Surrogate-model predictions

Cr in interstitial configuration in charge state +1 in rutile TiO2 was studied in surrogate HSE06, where its migration energy equals 1.04 eV. Within ML-estimated r2SCAN, interstitial Ge diffusion in CdTe (F-43m) (zinc-blende, charge +1) is found to have a long-range migration barrier of 0.6 eV. Within ML-estimated HSE06, an O_Al substitution next to a missing Al atom in α-Al2O3 (remark: shallow levels aren't counted) is found to have a distance of the -6/-7 level below the conduction band of 0.72 eV. Substitutional C on the O site as a nearest neighbour of In at a site normally held by Zr in monoclinic ZrO2 was studied in ML-predicted HSE06 (remark: shallow levels aren't counted), where its location of ε(+5/+3) above the valence band edge equals 2.55 eV. Within estimated HSE06, the Ba_Hf-La_Hf complex in monoclinic HfO2 is found to have a binding energy for E_F pinned at mid-gap of -0.08 eV. B at a Si site paired with In on the Si site in 4H-SiC was studied in ML-HSE06 (remark: shallow levels aren't counted), where its thermodynamic 0/-1 level above the valence band equals 0.61 eV. The interstitial Fe atom with charge +1 in MgO (rock-salt) was studied in ML-estimated r2SCAN, where its migration barrier equals 0.27 eV. As on C's site next to In on C's site in diamond was studied in surrogate HSE06 (remark: shallow levels aren't counted), where its transition level above valence band (+2/+1) equals 0.51 eV. Within estimated r2SCAN, the 0 state of C(N) diffusing via V(N) in β-Si3N4 is found to have a migration barrier of 5.12 eV. Within estimated r2SCAN, Lu on the C site paired with a C vacancy in TiC (Fm-3m) (rock-salt) is found to have a diffusion barrier of 5.09 eV. W hopping via vacancies in GaSb (F-43m) (zinc-blende, on Ga's site, paired with a vacancy of Ga, charge -2) was studied in surrogate HSE06, where its migration barrier equals 2.05 eV. A vacancy of O next to interstitial F in α-quartz SiO2 (P3221) was studied in estimated HSE06 (remark: shallow levels aren't counted), where its transition level above valence band (+1/-1) equals 4.61 eV. Al on Ge's site next to Zr on Ge's site in quartz-type GeO2 was studied in ML-HSE06, where its pair binding energy (Al_Ge(-1) + Zr_Ge(0) → Al_Ge–Zr_Ge(-1)) equals -0.04 eV. N on P's site next to Sn on In's site in zinc-blende InP (F-43m) was studied in estimated HSE06, where its fixed-charge binding energy for N_P(0) + Sn_In(+1) → N_P–Sn_In(+1) equals -0.08 eV. The nearest-neighbour configuration of the Te_O substitutional defect and substitutional N on the O site in bixbyite In2O3 was studied in estimated HSE06 (remark: shallow levels aren't counted), where its thermodynamic charge transition level (+3/+2) from the valence band equals 1.07 eV. The As_N-F_N pair in wurtzite GaN was studied in surrogate HSE06, where its charge-conserving binding energy for As_N(0) + F_N(+2) → As_N–F_N(+2) equals 0.21 eV. The +3 state of interstitially diffusing B in AlAs (F-43m) (zinc-blende) was studied in ML-predicted HSE06, where its migration energy equals 0.77 eV. Within ML-predicted HSE06, interstitial Cu next to interstitial K in Si2N2O (Cmc21) is found to have a reaction energy gain for Cu_i(-1) + K_i(+1) → Cu_i–K_i(0) of 1.6 eV. A complex of Mg on the Al site and P on the La site in rhombohedral perovskite LaAlO3 was studied in ML-estimated HSE06, where its neutral complex dissociation energy equals 3.07 eV. Within ML-estimated HSE06, Ge at a Ga site next to Y in place of one Ga atom in beta-Ga2O3 is found to have a binding energy for Ge_Ga(+1) + Y_Ga(0) → Ge_Ga–Y_Ga(+1) of 0.05 eV. Within ML-predicted HSE06, the nearest-neighbour pair of a single N atom replacing O and substitutional Na on the Hf site in Hf0.5Zr0.5O2 in hafnia's polar orthorhombic form, with Hf and Zr in alternate (001) planes (remark: shallow levels aren't counted) is found to have a position of the -2/-4 level above the VBM of 2.78 eV. Interstitial Au atoms [-1] in ZnSe (F-43m) (zinc-blende) was studied in surrogate r2SCAN, where its energy barrier for diffusion (excluding formation) equals 0.75 eV. A Ti atom occupying an Y site beside substitutional Sn on the Y sublattice in cubic Y2O3 was studied in surrogate HSE06, where its neutral binding energy equals 0.96 eV. Barium replacing an indium atom beside silver in place of one gallium atom in CuAu-I ordered InGaAs2 (P-4m2) (an ordered alloy) was studied in surrogate HSE06 (remark: shallow levels aren't counted), where its E(-1/-2) − E_VBM equals 0.49 eV.